formula  method  remark  per-atom formation energy [eV atom⁻¹]
non-crystalline Sb–Te–S (15 at.% Sb, 41 at.% Te and 44 at.% S)  ML-r2SCAN+D3  a learned potential made the glass  0.01
non-crystalline Sr-Si-Al-O-N (cation ratio Sr:Si:Al = 51:35:14, N/(N+O) = 0.27)  ML-r2SCAN  a learned potential made the glass  -2.61
non-crystalline SrGeAlOx (Sr:Ge:Al = 54:30:16)  ML-r2SCAN  a learned potential made the glass  -2.87
non-crystalline Si-Hf-Al-La-O-N (cation ratio Si:Hf:Al:La = 74:16:5:5, N/(N+O) = 0.21)  ML-r2SCAN  a learned potential made the glass  -2.56
non-crystalline Si–Se (56 at.% Si and 44 at.% Se)  ML-r2SCAN+D3  a learned potential made the glass  -0.27
non-crystalline Ge–Si–Se–S (13 at.% Ge, 15 at.% Si, 55 at.% Se and 17 at.% S)  ML-r2SCAN+D3  a learned potential made the glass  -0.29
non-crystalline MgScAlOx (Mg:Sc:Al = 45:32:23)  ML-r2SCAN  a learned potential made the glass  -3.15
amorphous Ge23Ga9Se45Te23  ML-r2SCAN+D3  a learned potential made the glass  -0.18
non-crystalline LaSiYOx (La:Si:Y = 59:27:14)  ML-r2SCAN  a learned potential made the glass  -3.47
non-crystalline As–Te–Se (12 at.% As, 43 at.% Te and 45 at.% Se)  ML-r2SCAN+D3  a learned potential made the glass  0.08
non-crystalline As–Sb–Te–S (10 at.% As, 15 at.% Sb, 17 at.% Te and 58 at.% S)  ML-r2SCAN+D3  a learned potential made the glass  -0.04
non-crystalline AlSiMgTiOx (Al:Si:Mg:Ti = 54:22:17:7)  ML-r2SCAN  a learned potential made the glass  -3.05
amorphous Y56Si33Sc11 oxynitride with 30% N  ML-r2SCAN  a learned potential made the glass  -2.88
non-crystalline Ga–Ge–Si–Te (64 at.% Ga, 19 at.% Ge, 10 at.% Si and 7 at.% Te)  ML-r2SCAN+D3  a learned potential made the glass  -0.31
amorphous Ge44As11Se45  ML-r2SCAN+D3  a learned potential made the glass  -0.08
non-crystalline SiMgAlOx (Si:Mg:Al = 50:39:11)  ML-r2SCAN  a learned potential made the glass  -2.95
amorphous Al71Sr20Y9 oxide  ML-r2SCAN  a learned potential made the glass  -3.23
amorphous Al41Mg31Si20Cr8 oxide  ML-r2SCAN  a learned potential made the glass  -2.96
non-crystalline Si-Ti-O-N (cation ratio Si:Ti = 57:43, N/(N+O) = 0.31)  ML-r2SCAN  a learned potential made the glass  -2.30
non-crystalline Ga–Si–As–Te–Se (5 at.% Ga, 3 at.% Si, 33 at.% As, 8 at.% Te and 51 at.% Se)  ML-r2SCAN+D3  a learned potential made the glass  -0.10
non-crystalline Ge–As–Te (5 at.% Ge, 62 at.% As and 33 at.% Te)  ML-r2SCAN+D3  a learned potential made the glass  0.12
non-crystalline SiLaMgOx (Si:La:Mg = 52:34:14)  ML-r2SCAN  a learned potential made the glass  -3.24
amorphous Si29Ge14Se52Te5  ML-r2SCAN+D3  a learned potential made the glass  -0.25
non-crystalline SiTaSrOx (Si:Ta:Sr = 65:28:7)  ML-r2SCAN  a learned potential made the glass  -2.97